Machine-learned estimates follow: all values approximate what the named method would give, and none is a calculation or measurement. Some random noise has been added.

Entry for La on a host lattice site and the Li interstitial in adjacent positions in the silicon lattice: ML-estimated HSE06 pair binding strength (energy by which the neutral pair lies below its separate neutral constituents) = 2.0 eV.
For the total binding energy (neutral cluster relative to all its separate neutral parts, positive if bound) of the SbSn2V complex in silicon, ML-estimated HSE06 yields 3.2 eV.
Question: For one Na atom in an interstitial position trapped by a dopant-vacancy complex of composition SeV in silicon, what is the trapping energy (energy released when the neutral cluster binds one more neutral interstitial) in ML-estimated HSE06? Answer: 2.19 eV.
For an extra S atom between lattice sites and substitutional As on the Si site in adjacent positions in the Si lattice, the pair binding strength (energy by which the neutral pair lies below its separate neutral constituents) at the ML-estimated HSE06 level of theory is 0.69 eV.
ML-estimated HSE06 | a vacancy decorated with two Zn and one C on adjacent substitutional sites in silicon | vacancy-dopant cluster binding energy (amount by which the neutral cluster lies below all its isolated neutral parts) | 3.9 eV
